Predictions of a model fitted to DFT (not simulated directly)

With ML-r2SCAN, we obtain for Cr3 Ir3 Mo1 O20 Sr4 (P-6m2, No. 187) a bulk modulus of 131 GPa.
With ML-r2SCAN, we obtain for Y8CrAl7O24 (P-1) a bulk modulus of 211 GPa.
Calculations on Ba3 O6 Sm2 (R-3c, No. 167) with ML-r2SCAN yield a bulk modulus of 91 GPa.
With ML-r2SCAN, we obtain for In1 Sn8 (Pmma, No. 51) a bulk modulus of 44.6 GPa.
Calculations on Cr1 Mn3 O24 P6 Sn2 (P1, No. 1) with ML-r²SCAN+U yield a bulk modulus of 113 GPa.
Calculations on Au2 Cu2 Li2 Pt1 Sn1 (R-3m, No. 166) with ML-r2SCAN yield a bulk modulus of 111 GPa.
With ML-PBEsol, we obtain for Cu1 Ir2 Sn1 (P-3, No. 147) a bulk modulus of 225 GPa.
Calculations on Ba1 Co4 Ni1 (P-1, No. 2) with ML-r2SCAN yield a bulk modulus of 72 GPa.
Calculations on Al3 O17 Sr4 Tl2 V3 (C2, No. 5) with ML-r2SCAN yield a bulk modulus of 58 GPa.
Calculations on Rh2 Ta1 W1 (Pmma, No. 51) with ML-r2SCAN yield a bulk modulus of 286 GPa.
Calculations on Hf4 O12 Ti1 Zr1 (I4/mmm, No. 139) with ML-r²SCAN+rVV10 yield a bulk modulus of 231 GPa.
Calculations on Cu5 Li1 Ta2 Te8 (P-4m2, No. 115) with ML-r2SCAN yield a bulk modulus of 25.1 GPa.